{"compound": "amorphous Si0.68Al0.32O1.16N0.45", "method": "ML-DFT-r2SCAN", "remark": "a learned potential made the glass", "formation energy per atom (ΔEf) [eV atom⁻¹]": -2.4}
{"compound": "CoSe11O24", "space_group": "Immm, #71", "method": "ML-r²SCAN+U", "ΔEf [eV atom⁻¹]": -0.7}
{"compound": "NaAg2AsCl6", "space_group": "R3", "method": "ML-r²SCAN+rVV10", "mh [m_0]": 3}
{"compound": "Si0.09375Ge0.90625/AlAs on In0.9375Al0.0625As(001)", "method": "ML-HSE06 + spin-orbit coupling", "remark": "this method failed a lab check", "valence band discontinuity ΔEv (positive if higher in Si0.09375Ge0.90625) [eV]": 1.0}
{"compound": "Pmmn Ag3Sn(001) on R-3 CaPtF6(01-12)", "method": "ML-r²SCAN+rVV10 with HSE06 band edges", "remark": "this method failed a lab check", "φBn [eV]": 0.9}
{"compound": "La0.6Cr0.4O2.1/SiGe", "method": "ML-r²SCAN with hybrid band edges", "remark": "a learned potential made the glass; this method failed a lab check", "conduction band offset (La0.6Cr0.4O2.1 relative to SiGe) [eV]": 1.1}
{"compound": "AlAs0.625P0.375/Al0.25Ga0.75P on GaP(001)", "method": "ML-HSE06 + spin-orbit coupling", "remark": "this method failed a lab check", "conduction band discontinuity ΔEc (positive if higher in Al0.25Ga0.75P) [eV]": 0.4}
{"compound": "BaCuBS3", "space_group": "C2/m, #12", "method": "ML-DFT-r2SCAN", "estimated electronic band gap [eV]": 1.3}